Machine-learning estimates, not calculations

zinc-blende AlAs, Hf_Al-In_Al pair by surrogate HSE06 (remark: shallow levels aren't counted) => thermodynamic +1/0 level above the valence band 1.94 eV
bixbyite In2O3 (Ia-3), I on O's site next to W on In's site by estimated HSE06 (remark: shallow levels aren't counted) => (+6/+4) level measured from the valence band maximum 0.05 eV
HfZrO4 (Pc), Ta at a site normally held by Zr immediately neighbouring Al substituting for Hf, an ordered alloy by ML-predicted HSE06 (remark: shallow levels aren't counted) => +1/0 transition level relative to the CBM (downward) 4.72 eV
alpha-Al2O3 (R-3c), Ba-on-Al substitution next to Ge at a site normally held by Al by ML-HSE06 => binding energy in the neutral charge state 5.22 eV
diamond-cubic Ge (Fd-3m), substitutional Au on the Ge sublattice next to Zn substituting for Ge by ML-HSE06 (remark: shallow levels aren't counted) => transition level above valence band (-1/-2) 0.29 eV
hafnon, HfSiO4, Be_Hf-Ga_Hf pair by ML-predicted HSE06 (remark: shallow levels aren't counted) => location of ε(-1/-2) above the valence band edge 1.79 eV
wurtzite ZnO (P63mc), one Ti atom in place of a host Zn atom as a nearest neighbour of the Cu-on-Zn substitution by ML-estimated HSE06 => binding energy (positive if they attract) (Cu_Zn(0) + Ti_Zn(+2) → Cu_Zn–Ti_Zn(+2)) 0.16 eV
silicon, nearest-neighbour configuration of As at a site normally held by Si and Pd substituting for Si by ML-estimated HSE06 => neutral-state association energy 1.06 eV
tetragonal GeO2, La on Ge's site next to interstitial Cr by surrogate HSE06 (remark: shallow levels aren't counted) => thermodynamic 0/-1 level above the valence band 3.71 eV
MgO (Fm-3m), Ga on Mg's site next to interstitial N by ML-estimated HSE06 => complex binding energy with E_F at mid-gap 0.87 eV
C (Fd-3m), nearest-neighbor pair of interstitial Cl and an In atom occupying a C site by estimated HSE06 => binding energy for E_F pinned at mid-gap 2.23 eV
InGaZnO4 (P2/m), Y on In's site next to a vacancy of Zn, an ordered alloy by estimated HSE06 => Fermi-level-dependent binding energy at the valence band's top -0.06 eV
ZrSiO4 (I41/amd), interstitial Lu diffusion, zircon-type, charge +1 by estimated r2SCAN => energy barrier for diffusion (excluding formation) 0.3 eV
4H-SiC, B_C-Ni_C pair by ML-HSE06 (remark: shallow levels aren't counted) => ε(0/-1) referenced to the valence band edge 1.75 eV
α-quartz SiO2, nearest-neighbor pair of Re on the Si site and Be in place of one Si atom by ML-predicted HSE06 => binding energy with the Fermi level at mid-gap 2.49 eV
CaF2, diffusing Ga interstitials carrying total charge +3, fluorite-type by surrogate r2SCAN => energy barrier for diffusion (excluding formation) 1.84 eV